Approximate values from a learned model:

90.7GeO₂·9.3Nb₂O₅ glass by ML-r2SCAN+rVV10 (remark: a learned potential made the glass) => Young's modulus 45.4 GPa
Er6Te4Mo7C4 (space group P1) by ML-r2SCAN => shear modulus 58 GPa